| formula | space group | system | method | remark | result |
|---|---|---|---|---|---|
| Ge2Bi3As4Rh9 | P-1 | - | ML-DFT (r2SCAN) | - | bulk modulus 135 GPa |
| As₄Ca₃Co₃O₁₆ | P2₁/c | O vacancy hopping, ion charge: 2, path: the easiest | ML-r²SCAN+U on a learned potential's paths | - | diffusion barrier 0.7 eV |
| AuFeGa | P6₃/mmc | (10-13)-oriented surface | ML-DFT (r2SCAN) | - | E_vac − EF 4.5 eV |
| CdMnS₂ | P-3m1 | - | ML-DFT (r2SCAN) | - | estimated electronic band gap 1.1 eV |
| BaHf(ScO3)2 | R-3 | - | an ML model of an optimally tuned hybrid with spin-orbit coupling | - | estimated electronic band gap 7.1 eV |
| V3Pd on CdS(000-1) | - | - | ML-DFT (r2SCAN) | - | areal energy density of the interface 0.1 J/m2 |
| calcium chromite | C2/m | (001)-oriented surface, from the bulk band edges | ML-hybrid DFT (HSE06) | - | ionization energy 5.7 eV |
| ordered Mg₀.₅Zn₀.₅TiO₃ | R3 | - | ML-DFT (r2SCAN) | - | static dielectric constant κ 21 |
| Ag₂CoPt₂RhS₈ | R-3m | evaluated at temperature T = 300 K | ML-DFT (r2SCAN) | - | phonon thermal conductivity of the isotopically pure crystal 9 W/(m K) |
| NNbO₃Ti | Amm2 | - | ML-r²SCAN+U | - | rigidity modulus 84 GPa |
| TlSe(100)/Y₅Ge₃(0001) interface | - | - | ML-r²SCAN+rVV10 | this method failed a lab check | interfacial work of separation 2.6 J/m2 |
| CaSnF6 | R-3 | (01-12) surface, from the bulk band edges | ML-hybrid DFT (HSE06) | - | ionization energy 11.6 eV |
| HfInTi₂ | P4/mmm | - | ML-DFT (PBEsol) | - | bulk modulus 114 GPa |
| interface between Re(0001) and ReB₂(10−10) | - | - | ML-r²SCAN+rVV10 | this method failed a lab check | interfacial work of separation 5.4 J/m2 |
| LuVO₄(110) on AgTcO₄(112) | - | - | ML-r²SCAN+rVV10 with HSE06 band edges | - | barrier height for holes going from LuVO₄ to AgTcO₄ -0.6 eV |
| GdAgHg2F8 | I-4 | - | ML-DFT (r2SCAN) | - | bulk modulus 82 GPa |